Estimates for ideal, clean interfaces

fcc Th(100) on top of cubic Y$_{2}$Ti$_{2}$O$_{7}$(100)
functional: ML-estimated r2SCAN+rVV10
remark: this method failed a lab check: work of separation
work of separation W$_{sep}$: 1.95 J m-2